Crystal, Theory, Remark, Work of adhesion (at most twice the metal's surface energy) [J/m²]
Ag(001)/rhenium diboride-type ReB₂(11−20), ML-r2SCAN+rVV10, this method failed a lab check, 2.62
Sr(111)/orthorhombic perovskite-type YAlO₃(010), ML-r2SCAN+rVV10, this method failed a lab check, 0.90